## LaAlₓIn₁₋ₓO₃ (x = 0.5)/BaₓSr₁₋ₓGeO₃ (x = 0.5) heterojunction, pseudomorphic on Ba₀.₅Sr₀.₅TiO₃(001)
an ML model of a dielectric-dependent hybrid + SOC results
remark: this method failed a lab check
conduction band offset of the second layer with respect to the first layer: -4.0 eV